{"compound": "monoclinic Nb12CuAsSe3S15", "space_group": "P2_1/m, #11", "method": "ML-r2SCAN+rVV10", "ratio of absorption cross-section to particle volume for a small sphere suspended in water at wavelengths of 400 to 700 nm [μm²/μm³]": 10.9}
{"compound": "trigonal MgPd6Cu2", "space_group": "P-3m1, #164", "method": "ML-r2SCAN", "ε_2^inter(1.5 eV)": 24.5}